Values estimated by a neural network (not calculations).

With ML-DFT-r2SCAN, we obtain for ZrGe2 on H-terminated diamond(110) a specific interface energy γ_i of 0.4 J/m². Calculations on AlGaN2(0001) covered by tungsten diboride with ML-DFT-r2SCAN yield a specific interface energy γ_i of 1.1 J/m².